Learned estimates of DFT results for materials that may not exist (not first-principles results).

ML-r²SCAN+rVV10 run on CsCoLaSe3 in Cmcm finished: phonon free energy at 50 K = 20.7 meV atom⁻¹
ML-r2SCAN run on La4SiBi2 in I-42d finished: phonon free energy at 50 K = 16.9 meV atom⁻¹
ML-r²SCAN+rVV10 run on C10H8MgN6O4S2 in P-1 finished: phonon free energy at 50 K = 175.7 meV atom⁻¹
ML-r2SCAN run on descloizite (lead zinc vanadate hydroxide) finished: phonon free energy at 50 K = 90.4 meV atom⁻¹